None of the values below was calculated or measured; each is a machine-learned estimate of what the named method would yield. Some random noise has been added.

Our ML-predicted DFT-r2SCAN estimate of the interfacial work of separation (both surfaces relaxed, impurity retained by the one that binds it more strongly) for Sn (100) bonded to NbO (110) with Zr impurities at 4.7e14 cm⁻² in between (remark: not checked against measurements) is about 2.6 J/m².
With the ML-predicted r²SCAN+rVV10 functional, the separation energy per unit area (after relaxation, impurity kept on the side that minimizes the energy) for In (101) bonded to Al-terminated Ti2AlN (0001) with 2.9 atoms/nm² of S in between (remark: this method has passed no lab check, and failed one on pairs that react) works out to 0.73 J/m².
The ML-predicted r²SCAN+rVV10 value of the work of separation (relaxed, with the impurity staying on whichever surface gives the lower energy) for an interface holding Cl at a coverage of 1.17 ML between Tl (0001) and baddeleyite-structured ZrO2 (-111) (remark: this method failed a lab check: a work of adhesion's change between two substrates) is 0.5 J/m².
The ML-predicted DFT-r2SCAN data give the relaxed work of adhesion for the Zn (0001)/TaB (111) boundary decorated with H at 3/4 monolayer coverage (remark: not checked against measurements) as 0.72 J/m².
Using ML-predicted r²SCAN+rVV10, we find that the relaxed adhesion energy (work per area to split the interface, minimized over which surface keeps the impurity) for Ag (111) on α-cristobalite-structured SiO2 (001) with 2.8 atoms of S per square nanometre between them (remark: this method failed a lab check: a work of adhesion's change between two substrates) is about 1.64 J/m².
Next is the NiAl (110)/WSi-terminated W5Si3 (110) stack with 4.5 atoms/nm² of Mg between the layers (remark: this method has passed no lab check, and failed one on pairs that react), where ML-predicted r²SCAN+rVV10 puts the relaxed film-substrate work of separation at about 2.1 J/m².
Evaluating the work of separation (relaxed separated slabs minus the joined interface, per unit area, with the impurity on its preferred side) for the interface between Ni (111) and SnO2 (100) containing Mg at a dose of 1.3e15 cm^-2 (remark: not checked against measurements) with ML-predicted DFT-r2SCAN gives 2.40 J/m².
Q: What is the ML-predicted r²SCAN+rVV10 relaxed work of separation (cost per unit area of detaching the film, with the impurity on the more favourable face) for Pt (001) in contact with WO3 (010) across an interface containing B at a coverage of 0.25 ML (remark: this method failed a lab check: a work of adhesion's change between two substrates)? A: 0.8 J/m².
Note that the ML-predicted DFT-r2SCAN work of separation (relaxed, with the impurity staying on whichever surface gives the lower energy) for Os (0001)/YF3 (001) with 12.6 S atoms per square nanometre between film and substrate (remark: not checked against measurements) is about 0.3 J/m².
Modelling Sn (100) on SrO (110) with P at an areal density of 5.4 nm^-2 between them (remark: this method failed a lab check: a work of adhesion's change between two substrates) with ML-predicted r²SCAN+rVV10, one finds that the relaxed work of separation is 1.0 J/m².
